YGa₂/CdZnTe₂(001); ML-r²SCAN; interface energy: -0.04 J/m²
orthorhombic Sn₂NiIF₅ (Pmma); ML-r²SCAN; hole mass: 0.90 m_e
GeSn (R-3m), Ge and Sn on each other's sites, charge: 0; ML-r²SCAN+rVV10; energy to exchange two nearby atoms: 0.07 eV
monoclinic TaHfCuTe₅ (P2₁/m); ML-HSE; predicted band gap: 0.00 eV
interface between Sn(100) and Y₂O₃(110) (bixbyite type); ML-r²SCAN+rVV10 with HSE06 band edges; electron barrier: 2.09 eV
monoclinic Y₃NdBaSi₃O₁₃ (C2/m); ML-HSE (remark: 4f levels left out); predicted band gap: 6.45 eV
SbTi gate on SiO₂; ML-r²SCAN (remark: a learned potential made the glass); unrelaxed work of separation: 0.21 J/m²
AlBAs2 (P63mc), (21-30) surface, from the bulk band edges; ML-HSE; ionization potential: 5.09 eV
orthorhombic GaMgCsO₃ (Cmcm); ML-r²SCAN; hole mass: 2.98 m_e
Al0.25Ga0.75As0.625P0.375/In0.25Al0.75As0.4375P0.5625 on GaAs(001); ML-HSE06 + spin-orbit coupling (remark: this method failed a lab check); hole barrier from the first layer into the second: 0.39 eV
monoclinic NbNiO₃ (C2/m), (110) slab; ML-r²SCAN+rVV10; ionization potential: 4.76 eV
MgSc2Ir2 (I4/mmm); ML-r²SCAN; bulk modulus: 115 GPa
Zr6BiSb (Pm-3); ML-r²SCAN; plasma frequency: 3.78 eV
interface between Ir(001) and N-terminated MoN(11−20) (δ-MoN type); ML-r²SCAN+rVV10 (remark: this method failed a lab check); work of separation: 3.11 J/m²
Sc3RhGa3Ge2 (P-62m); ML-r²SCAN; bulk modulus: 109 GPa
YGa₀.₇₅Sc₀.₂₅O₃/LaAl₀.₇₅Ga₀.₂₅O₃ on YGa₀.₇₅Sc₀.₂₅O₃(001); an ML model of a dielectric-dependent hybrid + spin-orbit coupling (remark: this method failed a lab check); electron barrier from the first layer into the second: -0.69 eV
orthorhombic YBTe₃ (Pbcn); ML-r²SCAN+rVV10; formation energy: -0.70 eV/atom
AlAs₀.₅Sb₀.₅/In₀.₄₃₇₅Al₀.₁₈₇₅Ga₀.₃₇₅P on GaAs(001); ML-HSE06 + spin-orbit coupling (remark: this method failed a lab check); electron barrier from the first layer into the second: 0.23 eV
triclinic C₈H₂₂Pd₂F₂N₂O₈As₂ (P-1); ML-r²SCAN+rVV10 (remark: without LO-TO splitting); highest zone-center phonon: 3420 cm-1
trigonal CaBr₂·6H₂O (P321), Se dopant on a Br site (SeBr); ML-HSE (remark: further charges may be stable); transition level above valence band (0/-1): 2.20 eV
Ca3AlHO4 (Pnma); ML-r²SCAN; static dielectric constant: 13.3
P21/m HfTe3(001) on P21/c XeCl4(10-2); ML-r²SCAN+rVV10 with HSE06 band edges (remark: this method failed a lab check); electron barrier: 0.62 eV
orthorhombic PtPdCa₂Si₄ (Amm2); ML-r²SCAN; bulk modulus: 99 GPa
NaScP2O7 (P-1), at 300 K; ML-r²SCAN; isotopically pure lattice thermal conductivity: 1.58 W/(m K)
monoclinic Nb₆Mg₃O₁₁ (P2/m); ML-r²SCAN; electron effective mass: 1.59 m_e
monoclinic MnGe₆Se₉S₃ (Cc); ML-r²SCAN+U; formation energy: -0.34 eV/atom
rhombohedral NiTiO₃(0001)/cubic Ge(100); ML-r²SCAN+rVV10 with HSE06 band edges; valence offset (film less substrate): -2.96 eV
I4/mcm Hf2Si(001) on Pnma SrTa2O6(100); ML-r²SCAN+rVV10 with HSE06 band edges (remark: this method failed a lab check); electron barrier: 0.29 eV
tetragonal HgMgS₂ (P-4m2); ML-r²SCAN; static dielectric constant: 12.0
monoclinic MoLa₂O₅ (C2), (111) slab; ML-r²SCAN; surface energy: 0.84 J/m2
hexagonal Ir₂YSi (P6₃/mmc), (10-10) slab; ML-r²SCAN+rVV10; surface energy: 2.29 J/m2
trigonal MnSe₃Hf₂Sn₂ (P-3m1); ML-r²SCAN; shear modulus: 24.3 GPa